Output of a DFT surrogate for possibly hypothetical materials (not calculations).

At the ML-r2SCAN+rVV10 with HSE06 band edges level, the rhombohedral CuInO2(01-12)/monoclinic AlGa3N4(010) [wurtzite (11-20)] heterointerface shows a valence band offset Ev(CuInO2) − Ev(AlGa3N4) of 0.79 eV.

At the ML-r2SCAN+rVV10 with HSE06 band edges level, the cubic SrF2(111)/tetragonal AlInAs2(001) [zincblende (100)] heterointerface shows a valence band offset Ev(SrF2) − Ev(AlInAs2) of -5.59 eV.